Crystal, Method, Remark, Tensile modulus [GPa]
melt-quenched amorphous Si₂₀.₈Al₇.₉B₇.₂O₆₄.₂, ML-r2SCAN+rVV10, a learned potential made the glass, 62
"melt-quenched amorphous tungsten-indium-tellurium (20 at.% W, 16 at.% In and 64 at.% Te)", ML-r2SCAN+rVV10, a learned potential made the glass, 28.8
"melt-quenched amorphous germanium-silicon-antimony-selenium (4 at.% Ge, 26 at.% Si, 14 at.% Sb and 56 at.% Se)", ML-r2SCAN+rVV10, a learned potential made the glass, 17.8
"melt-quenched amorphous lanthanum-germanium-antimony-selenium (25 at.% La, 25 at.% Ge, 27 at.% Sb and 23 at.% Se)", ML-r2SCAN+rVV10, a learned potential made the glass, 43.8
melt-quenched amorphous Zr₁₃.₇Hf₉.₆Ta₈.₆O₆₈.₁, ML-r2SCAN+rVV10, a learned potential made the glass, 128
melt-quenched amorphous Si₁₉.₄Zr₁₁.₁Sr₄.₂O₆₅.₃, ML-r2SCAN+rVV10, a learned potential made the glass, 77
"amorphous cobalt-tantalum-zirconium (78 at.% Co, 13 at.% Ta and 9 at.% Zr)", ML-r2SCAN meta-GGA, a learned potential made the glass; the modulus is about 15% above a fully relaxed glass's, 152
amorphous Si69N26Nb5 oxide, ML-r2SCAN+rVV10, a learned potential made the glass, 66
amorphous C58Al42 at 2.475 g/cm³, ML-r2SCAN+rVV10, a learned potential made the glass, 210
melt-quenched amorphous Al₂₁.₁Hf₁₁.₃Mg₆.₆O₆₀.₉, ML-r2SCAN+rVV10, a learned potential made the glass, 147
melt-quenched amorphous Si₁₆.₂Sc₁₂.₁B₅.₅Y₂.₉O₆₃.₂, ML-r2SCAN+rVV10, a learned potential made the glass, 81
melt-quenched amorphous In₃₁.₂Sn₅.₈Ge₁.₅O₆₁.₅, ML-r2SCAN+rVV10, a learned potential made the glass, 110
amorphous As24Ge7Se69, ML-r2SCAN+rVV10, a learned potential made the glass, 13.7
"melt-quenched amorphous arsenic-selenium-sulfur (18 at.% As, 6 at.% Se and 76 at.% S)", ML-r2SCAN+rVV10, a learned potential made the glass, 11.2
melt-quenched amorphous Sn₂₂.₇Bi₁₂.₈O₆₄.₅, ML-r2SCAN+rVV10, a learned potential made the glass, 87
melt-quenched amorphous Te₁₁.₃W₁₀.₇Al₉.₄O₆₈.₇, ML-r2SCAN+rVV10, a learned potential made the glass, 48.3
"melt-quenched amorphous hafnium-germanium-selenium (35 at.% Hf, 28 at.% Ge and 37 at.% Se)", ML-r2SCAN+rVV10, a learned potential made the glass, 69
a-Zr₇Si₃, ML-r2SCAN meta-GGA, a learned potential made the glass; the modulus is about 15% above a fully relaxed glass's, 119
"amorphous iron-lutetium-gallium (71 at.% Fe, 15 at.% Lu and 14 at.% Ga)", ML-r2SCAN meta-GGA, a learned potential made the glass; the modulus is about 15% above a fully relaxed glass's, 106
amorphous Y49Zr19Ti32, ML-r2SCAN meta-GGA, a learned potential made the glass; the modulus is about 15% above a fully relaxed glass's, 46.9
amorphous In52Cr48 oxide, ML-r2SCAN+rVV10, a learned potential made the glass, 71
melt-quenched amorphous Y₁₉.₆Hf₁₂.₂Lu₂.₆Ti₂.₆O₆₃, ML-r2SCAN+rVV10, a learned potential made the glass, 125
"melt-quenched amorphous lanthanum-silicon-antimony-selenium (21 at.% La, 20 at.% Si, 22 at.% Sb and 37 at.% Se)", ML-r2SCAN+rVV10, a learned potential made the glass, 37.1
amorphous Sn75Sb25 oxide, ML-r2SCAN+rVV10, a learned potential made the glass, 118
amorphous Ge8Ag13Se63Te16, ML-r2SCAN+rVV10, a learned potential made the glass, 21.9
amorphous Ba31S63Lu6, ML-r2SCAN+rVV10, a learned potential made the glass, 30.5
"melt-quenched amorphous germanium-silicon-selenium (31 at.% Ge, 27 at.% Si and 42 at.% Se)", ML-r2SCAN+rVV10, a learned potential made the glass, 39.2
"melt-quenched amorphous indium-aluminum-selenium-sulfur (53 at.% In, 15 at.% Al, 20 at.% Se and 12 at.% S)", ML-r2SCAN+rVV10, a learned potential made the glass, 43.9
"melt-quenched amorphous tantalum-carbon-hydrogen (11 at.% Ta, 79 at.% C and 10 at.% H, density 1.926 g/cm³)", ML-r2SCAN+rVV10, a learned potential made the glass, 169
melt-quenched amorphous Ti₂₅.₄Ge₅.₃Ta₂.₃O₆₇.₁, ML-r2SCAN+rVV10, a learned potential made the glass, 108
"melt-quenched amorphous silver-tellurium-selenium (7 at.% Ag, 59 at.% Te and 34 at.% Se)", ML-r2SCAN+rVV10, a learned potential made the glass, 21.3
melt-quenched amorphous In₁₆.₆Sn₁₃.₈P₄.₉O₆₄.₇, ML-r2SCAN+rVV10, a learned potential made the glass, 103